Estimated by a model fitted to DFT

| formula | space group | case | method | result |
|---|---|---|---|---|
| monoclinic HfO₂ | No. 14 | N_O–Na_Hf pair | surrogate DFT-HSE06 | binding energy Eb (energy released on pairing) for N_O• + Na_Hf′′′ ⇌ (N_O-Na_Hf)′′ 1.41 eV |
| CSi | No. 186 | I–vacancy pair moving on the Si sublattice, 4H, singly negative | estimated DFT-r2SCAN | migration barrier 4.67 eV |